* a-Ta-Al-P-O (cation ratio Ta:Al:P = 77:14:9): ML-DFT-r2SCAN (remark: a learned potential made the glass) static dielectric constant ε0 14.4
* ScNi5Zn7 (space group Imm2, No. 44): ML-DFT-PBEsol bulk modulus 141 GPa
* Zr7BiSbAs (space group P4mm, No. 99): ML-DFT-r2SCAN shear modulus μ 44.7 GPa
* Ti3Sn7O20 (space group Cmmm, No. 65): ML-DFT-r2SCAN static dielectric constant 22.0
* amorphous germanium tantalum niobium oxide (Ge0.48Ta0.27Nb0.25O2.26): ML-r2SCAN with HSE06's shift (remark: a learned potential made the glass; this method failed a lab check) estimated Tauc band gap 4.67 eV
* ScIr in contact with ZnS(110): ML-DFT-r2SCAN specific interface energy γi 0.13 J/m²
* largely disordered LaNb–a-ZrO2 interface: ML-DFT-r2SCAN (remark: a learned potential made the glass) rigid work of separation 4.09 J/m²
* Ca2Pd5Ga4 (space group Fmmm, No. 69), single Pd ↔ Ga site swap, charge: 0: ML-DFT-r2SCAN defect formation energy E_form of a closely spaced antisite pair 0.95 eV
* Pd3Ag2Au4 (space group P31m): ML-DFT-HSE06 estimated energy band gap 0.00 eV
* La3Co4Sn4(011) surface (space group Immm, No. 71): ML-DFT-r2SCAN specific surface energy 0.97 J/m²
* Ti(Sb) alloy at 850 K: ML-DFT-r2SCAN free energy change per solute atom on segregation from the bulk to grain boundaries -0.30 eV
* amorphous SiO2/HfO2 with an oxide layer of 75% C and 25% B: ML-DFT-r2SCAN (remark: a learned potential made the glass; this method failed a lab check; the HfO2 is largely crystalline) change in threshold voltage -0.520 V
* Bi3SbTe6(0001) surface (space group R-3m, No. 166): ML-r2SCAN+rVV10 specific surface energy 0.14 J/m²
* P-3m1 HfSe2(0001) on C2/c Ta2O5(100): ML-r2SCAN+rVV10 with HSE06 band edges valence band offset ΔEv (positive if lower in Ta2O5) 2.86 eV
* ZrTaN3 (space group Pnma): ML-DFT-HSE06 formation energy per atom -1.32 eV/atom
* Dy12Si7GeO32F4 (space group Pnma, No. 62): ML-DFT-r2SCAN hole effective mass mp* 8.4 m₀
* CuZn(110) on a Hf-terminated SrHfO3(010) (orthorhombic perovskite structure) substrate: ML-r2SCAN+rVV10 with HSE06 band edges n-type barrier height 2.62 eV
* I4/mcm Ta2B(001) on Fd-3m ZnGa2O4(100): ML-r2SCAN+rVV10 with HSE06 band edges (remark: this method failed a lab check) n-type barrier height 0.47 eV
* CdAl4P4Se (space group I-4): ML-r2SCAN+rVV10 mean linear CTE at 300 K 4.2 ppm/°C
* NdRhO3 (space group Pnma, No. 62), Mg_Nd: ML-r2SCAN with HSE06 band edges (remark: further charges may be stable; 4f levels left out) acceptor ionization energy (0/-1) 0.31 eV
* MgBeSn2Sb4 (space group I-4, No. 82), Sn-site vanadium: ML-DFT-HSE06 (remark: further charges may be stable) transition level ε(+1/0) measured from the VBM 0.01 eV
* ScZr3Mg8 (space group P2_1/c, No. 14): ML-DFT-r2SCAN intrinsic resistivity at 300 K 56 uOhm cm
* Sc2AlO(10-10) surface (space group P6_3/mmc, No. 194): ML-DFT-r2SCAN WF 3.30 eV
* GaAs0.6875Sb0.3125/AlSb on InAs(001): ML-HSE06 + SOC (remark: this method failed a lab check) valence band offset ΔEv (positive if lower in AlSb) 0.28 eV
* Fe3Ir(10-10) surface (space group P6_3/mmc, No. 194): ML-DFT-r2SCAN WF 4.58 eV
* junction between BaxSr1−xTiO3 (x = 0.5) and SrTiO3, (001) orientation, at the in-plane lattice constant of GdScO3: an ML model of a dielectric-dependent hybrid + SOC (remark: this method failed a lab check) conduction band offset ΔEc (positive if lower in Ba0.5Sr0.5TiO3) 0.09 eV
* Ba8HfTi7O24 (space group Pm, No. 6), migration of the Ba vacancy, ion charge: 2, path: the easiest: ML-r2SCAN on a learned potential's paths diffusion barrier 4.09 eV
* amorphous titanium strontium silicon oxide (Ti0.54Sr0.27Si0.19O1.73): ML-DFT-r2SCAN (remark: a learned potential made the glass) form. energy -3.12 eV/atom
* Cd4Te3S (space group Pmn2_1, No. 31), As_S: ML-r2SCAN+rVV10 with HSE06 band edges (remark: further charges may be stable) acceptor ionization energy (0/-1) 0.41 eV
* P6_3/mmc InSe(0001)/R-3m RbErS2(10-11) heterostructure, fit 3: ML-r2SCAN+rVV10 with HSE06 band edges (remark: 4f levels left out) valence band offset ΔEv (positive if lower in RbErS2) -0.20 eV
* Ag45Sn12B2Ru2 (space group I-43d): ML-DFT-HSE06 estimated energy band gap 0.00 eV
* BiSn4PTe4 (space group I4/m, No. 87), neutral V_P, P-rich: ML-DFT-r2SCAN formation enthalpy 0.77 eV